Li₂BeSnSe₄ (lithium beryllium tin selenide) in No. 82 by ML-hybrid DFT (HSE06) → predicted E_gap 2.77 eV
H₁₃C₁₃SO₂ in No. 15 by ML-hybrid DFT (HSE06) → predicted E_gap 2.94 eV
Yb₂W₂Se₇ (ytterbium tungsten selenide) in No. 12 by ML-hybrid DFT (HSE06) → predicted E_gap 0.11 eV
Sr₄LiZn₂P₅ (strontium lithium zinc phosphide) in No. 2 by ML-GW (G0W0@r²SCAN) → predicted E_gap 1.19 eV
Cs₅InTe₃ (cesium indium telluride) in No. 1 by ML-hybrid DFT (HSE06) → predicted E_gap 2.02 eV
KLi₃Al₄Se₆ (potassium lithium aluminum selenide) in No. 12 by ML-hybrid DFT (HSE06) → predicted E_gap 2.53 eV
Sc3Be3ZnIn9Se22 in R3 by ML-hybrid DFT (HSE06) → predicted E_gap 1.92 eV
K2IrF6 in Fm-3m by ML-hybrid DFT (HSE06) → predicted E_gap 2.20 eV
LaVO₄ (lanthanum vanadate) in No. 141 by ML-hybrid DFT (HSE06) → predicted E_gap 4.59 eV
MnAs₂S₄ in No. 82 by ML-hybrid DFT (HSE06) → predicted E_gap 2.58 eV
TlCr4Sb3O12 in I-4m2 by ML-GW (G0W0@r²SCAN) → predicted E_gap 2.90 eV
Ba2NaYV2Se10 in P-3m1 by ML-HSE06+D3 → predicted E_gap 0.54 eV
Tl4Nb6O19 in I23 by ML-hybrid DFT (HSE06) → predicted E_gap 0.87 eV
Hg₂CuBSe₄ in No. 82 by ML-GW (G0W0@HSE06) → predicted E_gap 0.60 eV
K₃Bi₂InS₆ (potassium bismuth indium sulfide) in No. 71 by ML-hybrid DFT (HSE06) → predicted E_gap 2.22 eV
MoAgSbO₆ in No. 163 by ML-hybrid DFT (HSE06) → predicted E_gap 1.28 eV
La₄SrSi₃O₁₃ in No. 173 by ML-hybrid DFT (HSE06) → predicted E_gap 6.47 eV
Al₂Tl₁₂CdS₁₃ (aluminum thallium cadmium sulfide) in No. 15 by ML-DD-r²SCANH with spin-orbit coupling → predicted E_gap 1.63 eV
NiGa₂Se₄ (nickel gallium selenide) in No. 5 by ML-hybrid DFT (HSE06) → predicted E_gap 1.75 eV
Cu(IO3)2 in P21 by ML-hybrid DFT (HSE06) → predicted E_gap 3.74 eV
DySb₃Se₆ in No. 11 by ML-hybrid DFT (HSE06) (remark: 4f levels left out) → predicted E_gap 1.05 eV
Ni₂HgO₂Br₂ in No. 12 by ML-hybrid DFT (HSE06) → predicted E_gap 2.92 eV
Y₈PSe₃S₄ in No. 166 by ML-hybrid DFT (HSE06) → predicted E_gap 0.00 eV
Al₁₂SbTe₂₄P₃ in No. 163 by ML-hybrid DFT (HSE06) → predicted E_gap 1.61 eV
Sc₂Zn₄N₃H₆F₉ in No. 31 by ML-hybrid DFT (HSE06) → predicted E_gap 5.08 eV
PbRa₁₅O₄F₂₄ in No. 8 by ML-PBE0 → predicted E_gap 5.40 eV
Rb₂AgNaF₈ (rubidium silver sodium fluoride) in No. 71 by ML-hybrid DFT (HSE06) → predicted E_gap 3.41 eV
RbC₆O₃NH₄ in No. 14 by ML-GW (G0W0@r²SCAN) → predicted E_gap 4.63 eV
SrTmAgTe₃ (strontium thulium silver telluride) in No. 62 by ML-hybrid DFT (HSE06) (remark: 4f levels left out) → predicted E_gap 1.47 eV
Dy₃₁SbO₄₈ in No. 146 by ML-GW (G0W0@r²SCAN) (remark: 4f levels left out) → predicted E_gap 4.49 eV
Te₂ZnCrO₆ in No. 99 by ML-hybrid DFT (HSE06) → predicted E_gap 2.51 eV
Ga₃₁ScN₃₂ (gallium scandium nitride) in No. 215 by ML-hybrid DFT (HSE06) → predicted E_gap 3.00 eV